Machine-learning estimates, not calculations

compound & theory & remark & result \\
\hline
MgGeO$_{3}$(11-1)/MgBr$_{2}$(0001) interface & ML-estimated r²SCAN+rVV10 & - & separation work 0.3 J/m^2 \\
Ni(001) deposited on ZrSi$_{2}$(001) & ML-estimated r²SCAN+rVV10 & this method has passed no lab check, and failed one on pairs that react & ideal work of separation (W$_{sep}$) 4.4 J/m^2 \\
P-4m2 Ga2AsP(001) [zincblende (100)] on Fm-3m LaN(100) & ML-estimated r²SCAN+rVV10 & - & separation work 1.8 J/m^2 \\
Ta$_{2}$AlC(0001)/TaP(103) interface & ML-estimated r²SCAN+rVV10 & - & separation work 4.3 J/m^2 \\
Bi$_{2}$Al$_{4}$O$_{9}$(010)/KHgF$_{3}$(110) interface & ML-estimated r²SCAN+rVV10 & - & separation work 0.4 J/m^2 \\
AlAs(100)/NdS$_{2}$(100) interface & ML-estimated r²SCAN+rVV10 & - & separation work 1.2 J/m^2 \\
NiSb$_{2}$(110)/Ti(10-11) interface & ML-estimated r²SCAN+rVV10 & - & separation work 3.5 J/m^2 \\
CoGe(100)/TiGe$_{2}$(111) interface & ML-estimated r²SCAN+rVV10 & - & separation work 2.7 J/m^2 \\
Gd$_{2}$BiO$_{2}$(001)/CdF$_{2}$(110) interface & ML-estimated r²SCAN+rVV10 & this method failed a lab check: work of separation & separation work 2.9 J/m^2 \\
MnPd(001)/Ir$_{3}$Ge$_{7}$(100) interface & ML-estimated r²SCAN+rVV10 & - & separation work 3.1 J/m^2 \\
Zn(0001) deposited on NaTaO$_{3}$(001) & ML-estimated r²SCAN+rVV10 & this method failed a lab check: a work of adhesion's change between two substrates & ideal work of separation (W$_{sep}$) 0.6 J/m^2 \\
ZnO(10-10)/NaH(100) interface & ML-estimated r²SCAN+rVV10 & - & separation work 1.1 J/m^2 \\
cubic CuI(110)/Y$_{3}$TaO$_{7}$(100) interface & ML-estimated r²SCAN+rVV10 & - & separation work 0.8 J/m^2 \\
δ-NbN(100)/Ti$_{2}$GaN(10-11) interface & ML-estimated r²SCAN+rVV10 & - & separation work 2.1 J/m^2 \\
LiAlSi(110)/Mg$_{2}$Sn(110) interface & ML-estimated r²SCAN+rVV10 & - & separation work 1 J/m^2 \\
hexagonal BN(0001)/TlInS$_{2}$(0001) interface & ML-estimated r²SCAN+rVV10 & - & separation work 0.2 J/m^2 \\